These notes report only estimates from a machine-learned model of what the named methods would give, not calculations or measurements. Some random noise has been added.

The estimated HSE06 result for the pair dissociation energy (energy needed to split the neutral pair into isolated neutral defects) of a single Ti interstitial adjacent to substitutional Li on the Ga site in GaSb is about 2.26 eV.
Note that the estimated HSE06 neutral binding energy (referenced to the two isolated neutral defects, positive if pairing is favoured) for a single C adatom next to a single Se vacancy in monolayer MoSe2 is about 2.66 eV.
Within the estimated HSE06 approximation, the neutral binding energy (referenced to the two isolated neutral defects, positive if pairing is favoured) for the 1NN complex of one P atom in place of a host As atom with H on the As sublattice in zinc-blende BAs takes the value 0.33 eV.
Note that the estimated HSE06 binding energy (drop in energy from two distant neutral defects to one neutral pair) for the Pt-on-Si substitution adjacent to an empty O lattice site in HfSiO4 (I41/amd) is about 6.2 eV.
According to estimated HSE06, the binding energy for a defect pair in SiGe, ordered as zinc blende (the real alloy is random) with substitutional As on the Ge site next to Sr at a site normally held by Ge (remark: all defects neutral) equals 1.2 eV.
As for the Nb(110)/wurtzite-type GaN(10-10) interface after the addition of O at a dose of 1.2e15 cm^-2 (remark: not checked against measurements), the relaxed separation work with estimated r2SCAN comes out at 1.1 J/m².
Estimated complex binding energy (sum of the two neutral formation energies minus that of the neutral pair) for the Cu_Si substitutional defect and one Cu atom in an interstitial position on neighbouring sites in silicon (estimated HSE06): about 1.4 eV.
Method: estimated HSE06; property: binding energy (energy released when two neutral defects form a neutral pair); structure: one vanadium atom in place of a host Zn atom and one S atom in place of a host Te atom side by side in zinc-blende ZnTe; value: about 0.7 eV.
Property: neutral binding energy (referenced to the two isolated neutral defects, positive if pairing is favoured); system: the Zn interstitial and an extra Ru atom between lattice sites in adjacent positions in the ZrSiO4 (I41/amd) lattice; estimated HSE06 value: 0.2 eV.
